ML-HSE06 + spin-orbit coupling predicts that GaSb/In0.625Al0.375As0.75Sb0.25 on In0.25Al0.75As(001) (remark: this method failed a lab check) has a ΔE_c (In0.625Al0.375As0.75Sb0.25 relative to GaSb) of -0.4 eV.
ML-HSE06 + spin-orbit coupling gives In0.5Ga0.5As0.5Sb0.5/In0.6875Ga0.3125As0.5625Sb0.4375 grown on Ge(110) (remark: this method failed a lab check) a ΔE_c (In0.6875Ga0.3125As0.5625Sb0.4375 relative to In0.5Ga0.5As0.5Sb0.5) of -0.1 eV.
ML-HSE06 + spin-orbit coupling gives InxGa1−xSb (x = 0.125)/GaP1−xSbx (x = 0.6875) grown on GaSb(001) (remark: this method failed a lab check) a ΔE_c (GaP0.3125Sb0.6875 relative to In0.125Ga0.875Sb) of -0.1 eV.
ML-HSE06 + spin-orbit coupling gives InxGa1−xAs (x = 0.6875)/In0.5Al0.25Ga0.25As grown on InP(001) (remark: this method failed a lab check) a ΔE_c (In0.5Al0.25Ga0.25As relative to In0.6875Ga0.3125As) of 0.4 eV.